These calculated values have been blurred a little, so none is exact

approximate HSE06 predicts that migration of interstitial gallium in LaAlO3 [R-3c] (rhombohedral, charge +1) has a diffusion barrier (in all three dimensions) of 0.92 eV.

approximate r2SCAN predicts that migration of the vanadium interstitial in 4H-SiC (q = +2, unpaired electrons: 3) has an E_mig within the (0 0 1) plane of 2.88 eV.

approximate HSE06 gives In migration by the interstitial mechanism in HfO2 [Pca21] (polar orthorhombic, charge +3) (remark: r2SCAN's barrier changed by +0.53 eV from the smaller supercell to the larger, so it may not be converged in the cell's size) an activation energy for migration (along [0 0 1]) of 2.65 eV.

approximate r2SCAN gives Ti substituting Be and migrating via a Be vacancy in the 0 charge state in BeO [P63mc] (wurtzite) a diffusion barrier (within the (0 0 1) plane) of 2.29 eV.